Estimated by a model fitted to DFT

{"compound": "P4/mbm potassium tetrafluoroaluminate (102)/P21 HZO(102) [ferroelectric hafnia (210)]", "method": "ML-predicted r2SCAN+rVV10", "work of separation (WoS) [J/m2]": 0.81}
{"compound": "Pm-3m BaMoO3(100)/Im-3m iron(110)", "method": "ML-predicted r2SCAN+rVV10", "work of separation (WoS) [J/m2]": 2.84}
{"compound": "R-3m PtCoO2(0001)/Pm-3m ZrIr3(111)", "method": "ML-predicted r2SCAN+rVV10", "work of separation (WoS) [J/m2]": 6.3}
{"compound": "R-3c Al2O3(01-12) on P42/mnm MgSb2O6(101)", "method": "ML-predicted r2SCAN+rVV10", "work of separation (WoS) [J/m2]": 1.54}
{"compound": "P21/c Pd7Se2(10-1)/Fm-3m magnesium sulfide (100)", "method": "ML-predicted r2SCAN+rVV10", "remark": "this method failed a lab check: work of separation", "work of separation (WoS) [J/m2]": 1.05}
{"compound": "Ibam SiSe2(110) on R-3m NaYS2(10-14)", "method": "ML-predicted r2SCAN+rVV10", "work of separation (WoS) [J/m2]": 0.24}
{"compound": "Fm-3m KCl(110) on F-43m CuI(110)", "method": "ML-predicted r2SCAN+rVV10", "work of separation (WoS) [J/m2]": 0.47}
{"compound": "iridium(001) deposited on lanthanum scandate (100)", "method": "ML-predicted r2SCAN+rVV10", "remark": "this method failed a lab check: a work of adhesion's change between two substrates", "interfacial cleavage energy [J/m2]": 2.09}